Machine-learning estimates, not calculations

## Sr(001) coating on TiAl-ended Ti3AlC(111)
ML-r²SCAN+rVV10 results
remark: this method has passed no lab check, and failed one on pairs that react
separation work: 1.68 J/m2